{"compound": "amorphous gallium-selenium-sulfur (9 at.% Ga, 82 at.% Se and 9 at.% S)", "method": "ML-r²SCAN+D3", "remark": "a learned potential made the glass", "estimated E_g excluding tail states [eV]": 1.43}
{"compound": "SnPrO", "space_group": "#64", "system": "point defect V_Sn (q = 0), under tin-rich conditions", "method": "ML-DFT (r2SCAN)", "E_form [eV]": 1.06}
{"compound": "K2Y4Te4AsP", "space_group": "P-1", "method": "ML-hybrid DFT (HSE06)", "estimated E_gap [eV]": 1.16}
{"compound": "Cu₂TiZr₂O₈", "space_group": "#4", "method": "ML-r²SCAN+U", "estimated E_gap [eV]": 1.90}
{"compound": "LaScO₃/CaTiO₃ heterostructure, (001) orientation, at the in-plane lattice constant of SrTiO₃", "method": "an ML model of a dielectric-dependent hybrid+SOC", "remark": "this method failed a lab check", "E_v(LaScO₃) - E_v(CaTiO₃) [eV]": 0.01}
{"compound": "Be₈MgC₃P₂", "space_group": "#119", "system": "(103)-oriented surface", "method": "ML-DFT (r2SCAN)", "E_surf [J/m^2]": 1.32}
{"compound": "Sn₄Cu₂In", "space_group": "#139", "system": "(001)-oriented surface", "method": "ML-DFT (r2SCAN)", "E_surf [J/m^2]": 0.40}
{"compound": "InAs0.625P0.375/In0.375Ga0.625As0.5Sb0.5 on In0.6875Ga0.3125Sb(001)", "method": "ML-HSE06+SOC", "remark": "this method failed a lab check", "E_c(In₀.₃₇₅Ga₀.₆₂₅As₀.₅Sb₀.₅) - E_c(InAs₀.₆₂₅P₀.₃₇₅) [eV]": 0.12}
{"compound": "amorphous magnesium-germanium-silicon alloy (71 at.% Mg, 9 at.% Ge and 20 at.% Si)", "method": "ML-r²SCAN+rVV10", "remark": "a learned potential made the glass", "elastic modulus (E) [GPa]": 56}
{"compound": "Y3ScSe4", "space_group": "Cmmm", "method": "ML-r²SCAN+rVV10", "bulk modulus [GPa]": 88}
{"compound": "amorphous SiO₂/HfO₂ gate stack with 75% Cs–25% Na oxide dipole layer", "method": "ML-DFT (r2SCAN)", "remark": "a learned potential made the glass; this method failed a lab check; the HfO2 is largely crystalline", "threshold voltage shift ΔV_th [V]": -2.174}
{"compound": "MgS/In0.6875Al0.3125P on GaAs(001)", "method": "ML-HSE06+SOC", "remark": "this method failed a lab check", "E_c(In₀.₆₈₇₅Al₀.₃₁₂₅P) - E_c(MgS) [eV]": -0.29}